Compound	Theory	Interface energy [J/m²]
ZrGe2/AlGaN2(0001) metal-semiconductor junction	ML-r²SCAN	1.13
CaSi/6H-SiC(0001) metal-semiconductor junction	ML-r²SCAN	1.91
Er3Si5/α-Ga2O3(0001) metal-semiconductor junction	ML-r²SCAN	-4.42
V2Ga5 on SiGe(110)	ML-r²SCAN	1.02
RuO2/Si(001) metal-semiconductor junction	ML-r²SCAN	-4.56
WSi2 on AlP(110)	ML-r²SCAN	2.02
MoRh3/AlSb(001) metal-semiconductor junction	ML-r²SCAN	-0.08
Hf3Si2 on BAs(110)	ML-r²SCAN	0.97
Ta2C/AlGaSb2(110) metal-semiconductor junction	ML-r²SCAN	1.38
Mo3P/SiGe(110) metal-semiconductor junction	ML-r²SCAN	1.06
Ca2In/6H-SiC(000-1) metal-semiconductor junction	ML-r²SCAN	1.41
PdPb2/Si(110) metal-semiconductor junction	ML-r²SCAN	0.55
ZrGe/InAlAs2(110) metal-semiconductor junction	ML-r²SCAN	0.66
YCu2/AlGaAs2(001) metal-semiconductor junction	ML-r²SCAN	-0.75
ScGa2/InAlP2(001) metal-semiconductor junction	ML-r²SCAN	0.03
Y/c-BN(001) metal-semiconductor junction	ML-r²SCAN	0.93